Machine-learning estimates, not calculations

formula & functional & remark & work of separation [J/m²] \\
\hline
film of BaPd(010) [Cmcm] on FeNi$_3$(100) [Pm$\bar{3}$m] & surrogate r2SCAN+rVV10 & - & 1.8 \\
Fm-3m Ag(100) on P6/mmm ThIr5(11-21) & surrogate r2SCAN+rVV10 & - & 2.8 \\
film of Mg(0001) [P6$_3$/mmc] on IrO$_2$(110) [P4$_2$/mnm] & surrogate r2SCAN+rVV10 & - & 3.6 \\
film of Al(111) [Fm$\bar{3}$m] on Nb$_5$Si$_3$(110) [I4/mcm] & surrogate r2SCAN+rVV10 & - & 3.4 \\
Fe(110)–CoSi(001) interface & surrogate r2SCAN+rVV10 & this method has passed no lab check, and failed one on pairs that react & 3.7 \\
film of Co$_2$Si(001) [Pnma] on LiI(100) [Fm$\bar{3}$m] & surrogate r2SCAN+rVV10 & this method failed a lab check: work of separation & 0.6 \\
film of ScB$_2$(10$\bar{1}$1) [P6/mmm] on Cu$_3$TaS$_4$(110) [P$\bar{4}$3m] & surrogate r2SCAN+rVV10 & this method failed a lab check: work of separation & 1.5 \\
I4/mmm MoSi2(001) on Pm-3m YMg(110) & surrogate r2SCAN+rVV10 & - & 3.3 \\
film of Ti(10$\bar{1}$1) [P6$_3$/mmc] on TiN(100) [Fm$\bar{3}$m] & surrogate r2SCAN+rVV10 & - & 3.5 \\
Cmcm YSi(001) on I41/amd Mo2N(001) & surrogate r2SCAN+rVV10 & - & 2.5 \\
CuAu(101)–VN(001) interface & surrogate r2SCAN+rVV10 & this method has passed no lab check, and failed one on pairs that react & 1.5 \\
film of NbRh$_3$(110) [Pm$\bar{3}$m] on SrHg(111) [Pm$\bar{3}$m] & surrogate r2SCAN+rVV10 & - & 2.6 \\
film of Cr(111) [Im$\bar{3}$m] on VB$_2$(10$\bar{1}$1) [P6/mmm] & surrogate r2SCAN+rVV10 & - & 3.9 \\
film of ScAl$_3$(100) [Pm$\bar{3}$m] on SnF$_3$(100) [Fm$\bar{3}$m] & surrogate r2SCAN+rVV10 & this method failed a lab check: work of separation & 1.4 \\
Pm-3m Sr3SnO(100) on P-3m1 Ho2O2Se(01-11) & surrogate r2SCAN+rVV10 & this method failed a lab check: work of separation & 1.4 \\
film of Ni$_5$Ge$_3$(100) [C2] on HoNiSb(110) [F$\bar{4}$3m] & surrogate r2SCAN+rVV10 & this method failed a lab check: work of separation & 2.6 \\
film of TiAlN$_2$(001) [P4/mmm] [rock salt (100)] on Ni$_2$B(211) [I4/mcm] & surrogate r2SCAN+rVV10 & - & 3 \\
film of ZrB$_2$(10$\bar{1}$1) [P6/mmm] on V$_3$Sb(100) [Pm$\bar{3}$n] & surrogate r2SCAN+rVV10 & - & 3.8 \\
film of CuSe$_2$(001) [Pnnm] on Pt$_2$Ge(10$\bar{1}$1) [P$\bar{6}$2m] & surrogate r2SCAN+rVV10 & - & 1.5 \\
Fm-3m Ni(100) on I4/mcm W5Si3(100) & surrogate r2SCAN+rVV10 & - & 3.3 \\
film of Si(111) [Fd$\bar{3}$m] on RbTmO$_2$(10$\bar{1}$4) [R$\bar{3}$m] & surrogate r2SCAN+rVV10 & - & 1.4 \\
film of VN(100) [Fm$\bar{3}$m] on Ti$_3$InN(110) [Pm$\bar{3}$m] & surrogate r2SCAN+rVV10 & - & 3.9 \\
film of TiO(201) [C2/m] on LaZn$_5$(10$\bar{1}$0) [P6/mmm] & surrogate r2SCAN+rVV10 & - & 2.2 \\
Pm-3m TmTl(111) on Fm-3m NiSi2(111) & surrogate r2SCAN+rVV10 & - & 2.4 \\